Surrogate-model predictions

the PbWO$_{4}$(101)–Sr(111) interface was studied in ML-r²SCAN+rVV10 (remark: this method failed a lab check: a work of adhesion's change between two substrates), where its work of separation equals 1 J m-2.

Within ML-r²SCAN+rVV10, hexagonal NbN(10$\bar{1}$0) on top of SrS$_{2}$(112) (remark: this method failed a lab check: work of separation) is found to have a work of separation of 0.89 J m-2.

Hf$_{3}$AlN(010) on top of TeO$_{2}$(101) was studied in ML-r²SCAN+rVV10 (remark: this method failed a lab check: work of separation), where its work of separation equals 5.06 J m-2.

TaO$_{2}$(100) on top of Rh$_{2}$P(110) was studied in ML-r²SCAN+rVV10, where its work of separation equals 0.99 J m-2.

Within ML-r²SCAN+rVV10, RbTmO$_{2}$(0001) on top of YOF(0001) is found to have a work of separation of 0.21 J m-2.

Within ML-r²SCAN+rVV10, Pm-3m YMg(100) on P4/mbm Nb3Si2(111) is found to have a work of separation of 2.89 J m-2.

Within ML-r²SCAN+rVV10, CoSi$_{2}$(110) on top of TaB(001) is found to have a work of separation of 4.05 J m-2.

NbAu$_{2}$(10$\bar{1}$1) on top of PbSe(100) was studied in ML-r²SCAN+rVV10 (remark: this method failed a lab check: work of separation), where its work of separation equals 1.45 J m-2.

Within ML-r²SCAN+rVV10, MgCu$_{2}$(111) on top of MnF$_{2}$(100) (remark: this method failed a lab check: work of separation) is found to have a work of separation of 1.33 J m-2.

Hf$_{5}$Si$_{3}$(0001) on top of PbI$_{2}$(0001) was studied in ML-r²SCAN+rVV10 (remark: this method failed a lab check: work of separation), where its work of separation equals 1.53 J m-2.

Within ML-r²SCAN+rVV10, P63mc GaN(10-10) on P4/mmm K2PtCl4(001) is found to have a work of separation of 0.33 J m-2.

Within ML-r²SCAN+rVV10, cubic CdS(100) on top of As$_{2}$Se$_{3}$(010) is found to have a work of separation of 0.38 J m-2.